Crystal; Symmetry; Case; Functional; Remark; Result
ordered Mg0.125Cd0.875Se; No. 216; neutral Cd monovacancy, Cd-rich; ML-r2SCAN; -; formation energy E_f 3.83 eV
BeS; No. 216; At incorporated on the S sublattice; an ML model of the study of a defect (r2SCAN, against HSE06's band edges); further charges may be stable; E_f(defect) at EF = (EV + EC)/2 for the most favorable chemical potentials 2.21 eV
ZnCd2O3; No. 166; -; ML-DD-r2SCANH with spin-orbit coupling; -; predicted bandgap energy 1.55 eV
C2H7N4NaO2; Pnma; (001) surface, from the bulk band edges; ML-HSE06; -; ionization potential 7.09 eV
layered perovskite LiLaTiO4; -; (112)-oriented surface, from the bulk band edges; ML-r2SCAN; -; ionization potential 5.95 eV
Y (0001)/single-layer WSSe (S side down) junction; -; -; ML-r2SCAN+rVV10 with HSE06 band edges; this method failed a lab check; φBn 0.61 eV
Ba3MnSb2O9; No. 194; -; ML-r2SCAN+U and HSE06; -; total (electronic + ionic) dielectric constant 20.7
Sr3P3N7; No. 119; -; ML-r2SCAN; without LO-TO splitting; ω_max(Γ) 1104 cm-1
Sr4Sn3TiO12; No. 2; neutral O monovacancy, O-rich; ML-r2SCAN; -; formation energy E_f 4.68 eV
KLaTe2 (10-14)/Li2S (110), lattice match 2; -; -; ML-r2SCAN+rVV10 with HSE06 band edges; -; Ev(film) - Ev(substrate) 1.27 eV
AgScO2 (0001) on top of RbI (100); -; -; ML-r2SCAN+rVV10; this method failed a lab check; interface separation energy 0.83 J/m²
AlGe3N5; Pmn21; (010) surface; ML-r2SCAN; -; ionization potential 6.07 eV
Y3Cu3Pt28Au2; No. 12; -; ML-r2SCAN; -; plasma energy ħω_p 3.31 eV
Mg3Ga8Pt4; No. 44; -; ML-r2SCAN+rVV10; -; G-modulus 37.8 GPa
Mn17AgPt5; No. 12; -; ML-r2SCAN; -; bulk elastic modulus 116 GPa
Mg4Zn2Ag2Au5; No. 10; -; ML-r2SCAN; -; bulk elastic modulus 95 GPa
TiSiO4; No. 65; (010)-oriented surface; ML-r2SCAN; -; ionization potential 7.75 eV
LiBeGaAs2; No. 115; antisite Ga on the As sublattice; ML-HSE06; further charges may be stable; trap level Et − Ev (0/-1) 0.49 eV
ordered ZnSi0.75Ge0.25Sb2; No. 15; -; ML-PBEsol; -; G-modulus 29.2 GPa
interface of Ge1−xSnx (x = 0.125) with Si1−xSnx (x = 0.4375) on Si0.875Sn0.125(001); -; -; ML-HSE06+SOC; this method failed a lab check; Ev(first layer) - Ev(second layer) 0.38 eV
Sr3MgSb2O9; No. 12; -; ML-r2SCAN; -; effective mass of electrons 0.39 m₀
LaZn5 (0001) on top of RbLuS2 (0001); -; -; ML-r2SCAN+rVV10; this method failed a lab check; interface separation energy 0.34 J/m²
Sr4Cu2Sc2O9; No. 69; -; ML-r2SCAN+U; -; predicted bandgap energy 1.27 eV
PbSc2Se4; No. 227; -; ML-r2SCAN+rVV10; -; heat of formation -1.51 eV atom⁻¹